Predictions of a model fitted to DFT for known or invented materials (not simulated directly)

Compound	Symmetry	Functional	Result
Ba₇Au₃ intermetallic	P6₃mc	ML-r²SCAN	Young's modulus 15.8 GPa
Nd₄MnOS₆	P6₃mc	ML-r²SCAN	hole effective mass along the c axis 1.64 m_e
NbNi₂Mg intermetallic	P4/mmm	ML-r²SCAN	lowest Drude plasma frequency 5.01 eV
TiCr₄Bi₃Te₁₂F₉	Cc	ML-r²SCAN	lattice vibrational free energy at 200 K -0.7 meV/atom
Ba₂Zn₂N₂O	C2/m	ML-r²SCAN	phonon band center 222 1/cm
HgCaTe₂ (mercury calcium telluride)	R3m	ML-r2SCAN+rVV10	phonon band center 100 1/cm
Ta10Cr2W2C5N5	Cm	ML-r²SCAN	ratio of absorption cross-section to particle volume for a small sphere suspended in water at wavelengths of 700 to 1350 nm 4.11 μm²/μm³
Na4Cd2Ga3Si3Te7	P63mc	ML-r²SCAN	phonon band center 139 1/cm
CuHfTeO₆	P2₁2₁2	ML-r2SCAN+rVV10	energy offset ΔE to the next same-spin valence band 0.003 eV
Fm-3m BaS (100)/F-43m AlAs (110) interface	-	ML-r2SCAN+rVV10	interface dipole (ID) -1.99 eV
BiAlTeO6	Pc	ML-r²SCAN	Young's modulus 215 GPa
HfF₄ (hafnium fluoride)	P2₁/c	ML-r²SCAN	lattice vibrational free energy at 298 K 25 meV/atom